# Values estimated by a neural network for possibly hypothetical materials (not calculations)

Calculations on RbAlNb$_2$O$_6$ (C2/c, monoclinic) with ML-DFT-HSE06 yield a high-frequency dielectric constant ε$_∞$ of 3.94.

With ML-r²SCAN+rVV10, we obtain for Cr(110) on MoN(10−10) (δ-MoN structure) (remark: this method failed a lab check) an interfacial work of separation of 3.72 J/m².